Within an ML model of a dielectric-dependent hybrid + SOC, PbSnO3/BaSn0.5Ge0.5O3 on KTa0.5Sb0.5O3(001) (remark: this method failed a lab check) is found to have a hole barrier from the first layer into the second of 0.6 eV.
Within an ML model of a dielectric-dependent hybrid + SOC, a β-Al0.25In0.25Ga1.5O3/β-Al1.5In0.25Ga0.25O3 heterostructure on a (001) β-In0.5Ga1.5O3 substrate (remark: this method failed a lab check) is found to have a hole barrier from the first layer into the second of 0.3 eV.
Within an ML model of a dielectric-dependent hybrid + SOC, β-Al0.25Bi1.75O3/β-Al1.5Ga0.5O3 on β-Al0.5Ga1.5O3(001) (remark: this method failed a lab check) is found to have a hole barrier from the first layer into the second of 1.4 eV.
a LaSc0.75Al0.25O3/BaTi0.75Zr0.25O3 heterostructure on a (001) BaTiO3 substrate was studied in an ML model of a dielectric-dependent hybrid + SOC (remark: this method failed a lab check), where its hole barrier from the first layer into the second equals 0.0 eV.
a KSb0.25Nb0.75O3/Ca0.5Sr0.5TiO3 heterostructure on a (001) SrTiO3 substrate was studied in an ML model of a dielectric-dependent hybrid + SOC (remark: this method failed a lab check), where its hole barrier from the first layer into the second equals -0.5 eV.
a SrGe0.25Sn0.75O3/La0.5Bi0.5Al0.25Sc0.75O3 heterostructure on a (001) KNb0.5Sb0.5O3 substrate was studied in an ML model of a dielectric-dependent hybrid + SOC (remark: this method failed a lab check), where its hole barrier from the first layer into the second equals -1.3 eV.
a PbSnO3/BiGa0.5Al0.5O3 heterostructure on a (001) SrTiO3 substrate was studied in an ML model of a dielectric-dependent hybrid + SOC (remark: this method failed a lab check), where its hole barrier from the first layer into the second equals -0.1 eV.
Within an ML model of a dielectric-dependent hybrid + SOC, a β-Al0.5In0.25Ga1.25O3/β-Ga0.75Al1.25O3 heterostructure on a (010) β-Al1.25In0.25Ga0.5O3 substrate (remark: this method failed a lab check) is found to have a hole barrier from the first layer into the second of 0.2 eV.
PbZr0.25Hf0.75O3/SrZr0.75Ge0.25O3 on SrHfO3(001) was studied in an ML model of a dielectric-dependent hybrid + SOC (remark: this method failed a lab check), where its hole barrier from the first layer into the second equals 1.2 eV.
Within an ML model of a dielectric-dependent hybrid + SOC, LaGaO3/SrZrO3 on LaSc0.75In0.25O3(001) (remark: this method failed a lab check) is found to have a hole barrier from the first layer into the second of 0.6 eV.
a β-AlGa0.5In0.5O3/β-Ga1.5Al0.5O3 heterostructure on a (001) β-Al0.25Ga1.75O3 substrate was studied in an ML model of a dielectric-dependent hybrid + SOC (remark: this method failed a lab check), where its hole barrier from the first layer into the second equals 0.1 eV.
a PbTiO3/Ag0.5K0.5NbO3 heterostructure on a (001) LSAT substrate was studied in an ML model of a dielectric-dependent hybrid + SOC (remark: this method failed a lab check), where its hole barrier from the first layer into the second equals 0.6 eV.
Within an ML model of a dielectric-dependent hybrid + SOC, a β-Al0.75In0.5Ga0.75O3/β-AlGa0.75In0.25O3 heterostructure on a (001) β-Al0.75Ga1.25O3 substrate (remark: this method failed a lab check) is found to have a hole barrier from the first layer into the second of 0.3 eV.
Within an ML model of a dielectric-dependent hybrid + SOC, a β-AlGa0.75In0.25O3/β-Ga2O3 heterostructure on a (010) β-Al1.25Ga0.75O3 substrate (remark: this method failed a lab check) is found to have a hole barrier from the first layer into the second of 0.0 eV.
Within an ML model of a dielectric-dependent hybrid + SOC, a CaSnO3/SrTi0.5Sn0.5O3 heterostructure on a (001) SrHf0.25Ti0.75O3 substrate (remark: this method failed a lab check) is found to have a hole barrier from the first layer into the second of -0.5 eV.
Within an ML model of a dielectric-dependent hybrid + SOC, CaTiO3/CaHfO3 on K0.5Na0.5NbO3(001) (remark: this method failed a lab check) is found to have a hole barrier from the first layer into the second of 0.5 eV.